Machine-learning estimates, not calculations

Crystal; Symmetry; System; Theory; Remark; Result
monoclinic HfO2; -; complex of Ba replacing a Hf atom and Sr on the Hf site; ML-estimated HSE06; shallow levels aren't counted; energy of the -2/-4 transition above the valence band top 2.27 eV
bixbyite In2O3; -; Ga on the In sublattice next to substitutional Na on the In site; estimated HSE06; shallow levels aren't counted; position of the +1/0 level above the VBM 0.47 eV
m-ZrO2; -; nearest-neighbor pair of a W_Zr substitution and C in place of one Zr atom; ML-estimated HSE06; shallow levels aren't counted; ε(-1/-2) − E_V 4.11 eV
wurtzite ZnO; -; N on O's site next to Te on O's site; ML-estimated HSE06; shallow levels aren't counted; transition level above valence band (+2/+1) 0.48 eV
zinc-blende GaAs; -; chlorine at an arsenic site next to an extra, interstitial fluorine atom; surrogate HSE06; shallow levels aren't counted; (+1/-1) level measured from the valence band maximum 1.28 eV
zinc-blende GaSb; F-43m; Mg substituting for Ga adjacent to the F-on-Sb substitution; ML-HSE06; shallow levels aren't counted; ε(0/-1) above the valence band maximum 0.45 eV
monoclinic Ga2O3; -; Si on O's site next to Ti on Ga's site; ML-predicted HSE06; shallow levels aren't counted; +1/-1 level, VBM-referenced 3.16 eV
zinc-blende InP; F-43m; nearest-neighbour pair of Si on the P sublattice and the Cd-on-In substitution; ML-estimated HSE06; shallow levels aren't counted; E(+2/0) − E_VBM 0.07 eV
zinc-blende SiGe; F-43m; Cr at an interstitial site as a nearest neighbour of a vacancy left by a missing Ge atom, an ordered alloy; surrogate HSE06; shallow levels aren't counted; thermodynamic charge transition level (+1/0) from the valence band 0.01 eV
HfSiO4; I41/amd; Sn_Si-W_Si pair; ML-HSE06; shallow levels aren't counted; +1/0 level, VBM-referenced 4.12 eV
wurtzite GaN; -; Be at a Ga site paired with a Lu_Ga substitution; ML-predicted HSE06; shallow levels aren't counted; transition level above valence band (0/-1) 0.54 eV
hexagonal La2O3; -; complex of the S_O substitutional defect and the Zr-on-La substitution at nearest-neighbour separation; ML-HSE06; shallow levels aren't counted; ε(+3/+1) referenced to the valence band edge 1.98 eV
wurtzite BeO; -; 1NN complex of C on the O sublattice with substitutional Sr on the Be site; ML-estimated HSE06; shallow levels aren't counted; E(+3/+2) − E_VBM 1.29 eV
In0.5Ga0.5As, with In and Ga in alternate (001) planes (the real alloy is mostly random); -; 1NN complex of Li at a site normally held by In with a vacancy left by a missing In atom; ML-HSE06; shallow levels aren't counted; energy of the -1/-2 transition above the valence band top 0.47 eV
3C-SiC; F-43m; complex of Be replacing a Si atom and a P atom occupying a Si site; estimated HSE06; shallow levels aren't counted; thermodynamic charge transition level (0/-1) from the valence band 0.82 eV
hexagonal GeO2; -; Al on Ge's site next to Sn on Ge's site; ML-HSE06; shallow levels aren't counted; position of the +1/0 level above the VBM 0.61 eV
Hf0.5Zr0.5O2 in hafnia's polar orthorhombic form, with Hf and Zr in alternate (001) planes; -; first-neighbour pair formed by Ti at a site normally held by Zr and one K atom in place of a host Zr atom; estimated HSE06; shallow levels aren't counted; ε(+1/0) − E_V 1.04 eV
alpha-quartz SiO2; -; vacancy left by a missing O atom and the Cr interstitial on neighbouring sites; ML-HSE06; shallow levels aren't counted; ε(0/-1) above the valence band maximum 7.1 eV
wurtzite AlN; P63mc; Ga on Al's site next to Mo on Al's site; estimated HSE06; shallow levels aren't counted; thermodynamic charge transition level (+3/+2) from the valence band 0.97 eV
rutile SnO2; P42/mnm; single In atom replacing Sn immediately neighbouring interstitial Cu; ML-predicted HSE06; shallow levels aren't counted; ε(+1/0) referenced to the valence band edge 2.07 eV
Ge-I; -; substitutional Au on the Ge site and the Ga_Ge substitutional defect side by side; ML-predicted HSE06; shallow levels aren't counted; -1/-2 ionization level above the VBM 0.51 eV
diamond cubic Si; -; interstitial copper beside interstitial chlorine; ML-HSE06; shallow levels aren't counted; +2/+1 thermodynamic level (from VBM) 0.47 eV
theta-Al2O3; -; Hf on Al's site next to Sr on Al's site; ML-predicted HSE06; shallow levels aren't counted; +1/0 level, VBM-referenced 0.78 eV
Si2N2O; Cmc21; Re on Si's site next to interstitial Na; estimated HSE06; shallow levels aren't counted; +1/0 thermodynamic level (from VBM) 3.59 eV
rhombohedral perovskite LaAlO3; -; C substituting for La and one Ge atom in place of a host Al atom on neighbouring sites; ML-estimated HSE06; shallow levels aren't counted; 0/-2 charge-state transition energy above the VBM 3.99 eV
bulk 2H-WS2; -; Hf_W substitutional defect directly beside the S vacancy; ML-HSE06; shallow levels aren't counted; -1/-2 level, VBM-referenced 0.65 eV
bixbyite Sc2O3; -; F on O's site next to Lu on Sc's site; ML-predicted HSE06; shallow levels aren't counted; transition level above valence band (+1/0) 5.19 eV
cubic Y2O3; Ia-3; Ga in place of one O atom next to a W_Y substitution; ML-estimated HSE06; shallow levels aren't counted; E(-2/-3) − E_VBM 5.64 eV
zinc-blende GaP; -; single Ti atom replacing Ga and the H interstitial side by side; surrogate HSE06; shallow levels aren't counted; transition level for +2/+1 relative to the VBM 0.44 eV
crystalline InGaZnO4, with Ga and Zn ordered in rows; -; complex of arsenic replacing an indium atom and a lithium atom occupying a gallium site; ML-HSE06; shallow levels aren't counted; thermodynamic +1/0 level above the valence band 0.6 eV